Surrogate-model predictions

[ML-estimated r2SCAN+rVV10] P4/nmm PbClF (001)/Pm-3m KMgF3 (100): separation work = 0.5 J m⁻²
[ML-estimated r2SCAN+rVV10] P4/mmm NbRu (111)/Cmcm ScGe (010): separation work = 3.5 J m⁻²
[ML-estimated r2SCAN+rVV10] Pnma HfSi (110)/Cmc2_1 Ge2ON2 (100) (remark: this method failed a lab check: work of separation): separation work = 2.7 J m⁻²
[ML-estimated r2SCAN+rVV10] R-3m NaHF2 (01-12)/I4/mcm BaTe2 (112): separation work = 0.4 J m⁻²